# Estimates from a network trained on simulations for known or invented materials (not first-principles results)

Task: estimate the ML-r2SCAN+rVV10 result for the VSi2 (0001) (C40 structure)/Ni (001) interface (remark: this method failed a lab check).
Answer: work of interfacial separation per unit area 4.83 J/m2

Q: What does ML-r2SCAN+rVV10 give for the Sr-terminated SrVO3 (001) (cubic perovskite structure)/Al3Sc (111) interface (remark: this method failed a lab check)?
A: The work of interfacial separation per unit area is 1.09 J/m2.

Task: estimate the ML-r2SCAN+rVV10 result for the Mo2C (110) (ζ-Fe2N structure)/Ni (001) interface (remark: this method failed a lab check).
Answer: work of interfacial separation per unit area 4.41 J/m2

Q: What does ML-r2SCAN+rVV10 give for the Pd2Si (11−21) (Fe2P structure)/Cu3Au (111) interface (remark: this method failed a lab check)?
A: The work of interfacial separation per unit area is 2.84 J/m2.

Task: estimate the ML-r2SCAN+rVV10 result for the KBr (001) (rock salt structure)/Sn (100) interface (remark: this method failed a lab check).
Answer: work of interfacial separation per unit area 0.26 J/m2

Task: estimate the ML-r2SCAN+rVV10 result for the TaN-terminated Ta2N (−12−11) (ε-Fe2N structure)/Na (110) interface (remark: this method failed a lab check).
Answer: work of interfacial separation per unit area 1.19 J/m2

Q: What does ML-r2SCAN+rVV10 give for the CaMoO4 (001) (scheelite structure)/CoAl (110) interface (remark: this method failed a lab check)?
A: The work of interfacial separation per unit area is 0.86 J/m2.

Q: What does ML-r2SCAN+rVV10 give for the Ti2N (110) (anti-rutile structure)/Sn (100) interface (remark: this method failed a lab check)?
A: The work of interfacial separation per unit area is 2.71 J/m2.

Q: What does ML-r2SCAN+rVV10 give for the PdCoO2 (01−12) (delafossite structure)/Cu (001) interface (remark: this method failed a lab check)?
A: The work of interfacial separation per unit area is 2.21 J/m2.

Task: estimate the ML-r2SCAN+rVV10 result for Hf(0001) on SrO-ended SrTiO3(001) (cubic perovskite structure) (remark: this method failed a lab check).
Answer: work of interfacial separation per unit area 1.57 J/m2

Q: What does ML-r2SCAN+rVV10 give for the TiSi-terminated Ti5Si3 (10−11) (Mn5Si3 structure)/In (101) interface (remark: this method failed a lab check)?
A: The work of interfacial separation per unit area is 2.05 J/m2.

Task: estimate the ML-r2SCAN+rVV10 result for the VB (101) (CrB structure)/Pd (111) interface (remark: this method failed a lab check).
Answer: work of interfacial separation per unit area 4.32 J/m2

Task: estimate the ML-r2SCAN+rVV10 result for the CoSi (110) (FeSi structure)/Co (0001) interface (remark: this method failed a lab check).
Answer: work of interfacial separation per unit area 3.74 J/m2

Task: estimate the ML-r2SCAN+rVV10 result for the TaN-terminated TaN (11−21) (ε-TaN structure)/AgMg (110) interface (remark: this method failed a lab check).
Answer: work of interfacial separation per unit area 2.03 J/m2

Q: What does ML-r2SCAN+rVV10 give for the La-terminated La2SiO5 (010) (X1 oxyorthosilicate structure)/Zr (0001) interface (remark: this method failed a lab check)?
A: The work of interfacial separation per unit area is 1.66 J/m2.

Q: What does ML-r2SCAN+rVV10 give for Pt(001) on MgCO3(10−14) (calcite structure) (remark: this method failed a lab check)?
A: The work of interfacial separation per unit area is 0.61 J/m2.

Task: estimate the ML-r2SCAN+rVV10 result for the YTaO4 (−111) (M′-fergusonite structure)/Ir (001) interface (remark: this method failed a lab check).
Answer: work of interfacial separation per unit area 1.44 J/m2

Q: What does ML-r2SCAN+rVV10 give for the KCl (001) (rock salt structure)/Cd (0001) interface (remark: this method failed a lab check)?
A: The work of interfacial separation per unit area is 0.27 J/m2.

Task: estimate the ML-r2SCAN+rVV10 result for the BaWO4 (001) (scheelite structure)/Al3Sc (111) interface (remark: this method failed a lab check).
Answer: work of interfacial separation per unit area 0.70 J/m2

Task: estimate the ML-r2SCAN+rVV10 result for the Ta2Si (112) (CuAl2 structure)/Ir (111) interface (remark: this method failed a lab check).
Answer: work of interfacial separation per unit area 5.31 J/m2

Q: What does ML-r2SCAN+rVV10 give for the ZnTiO3 (10−14) (ilmenite structure)/Ir (001) interface (remark: this method failed a lab check)?
A: The work of interfacial separation per unit area is 1.66 J/m2.

Task: estimate the ML-r2SCAN+rVV10 result for Ru(0001) on MgB2(10−11) (aluminium diboride structure) (remark: this method failed a lab check).
Answer: work of interfacial separation per unit area 3.87 J/m2

Task: estimate the ML-r2SCAN+rVV10 result for the YB-terminated YB2 (11−21) (aluminium diboride structure)/Ru (0001) interface (remark: this method failed a lab check).
Answer: work of interfacial separation per unit area 3.96 J/m2

Q: What does ML-r2SCAN+rVV10 give for the NbB (111) (CrB structure)/Fe (110) interface (remark: this method failed a lab check)?
A: The work of interfacial separation per unit area is 4.60 J/m2.

Task: estimate the ML-r2SCAN+rVV10 result for the Ta2Si (112) (CuAl2 structure)/NiAl (110) interface (remark: this method failed a lab check).
Answer: work of interfacial separation per unit area 3.49 J/m2

Task: estimate the ML-r2SCAN+rVV10 result for the Pb-terminated PbTiO3 (100) (tetragonal perovskite structure)/RuAl (110) interface (remark: this method failed a lab check).
Answer: work of interfacial separation per unit area 1.05 J/m2

Q: What does ML-r2SCAN+rVV10 give for the NbB (111) (CrB structure)/Hf (0001) interface (remark: this method failed a lab check)?
A: The work of interfacial separation per unit area is 4.47 J/m2.

Q: What does ML-r2SCAN+rVV10 give for the GaN (11−20) (wurtzite structure)/Mo (110) interface (remark: this method failed a lab check)?
A: The work of interfacial separation per unit area is 2.87 J/m2.

Q: What does ML-r2SCAN+rVV10 give for TiAl(101) on CdF2(111) (fluorite structure) (remark: this method failed a lab check)?
A: The work of interfacial separation per unit area is 1.57 J/m2.

Task: estimate the ML-r2SCAN+rVV10 result for the Ta2B (101) (CuAl2 structure)/Ag (111) interface (remark: this method failed a lab check).
Answer: work of interfacial separation per unit area 2.86 J/m2

Task: estimate the ML-r2SCAN+rVV10 result for Sn(100) on Na2O(110) (antifluorite structure) (remark: this method failed a lab check).
Answer: work of interfacial separation per unit area 0.92 J/m2

Task: estimate the ML-r2SCAN+rVV10 result for the ZnO (11−20) (wurtzite structure)/Al (001) interface (remark: this method failed a lab check).
Answer: work of interfacial separation per unit area 1.70 J/m2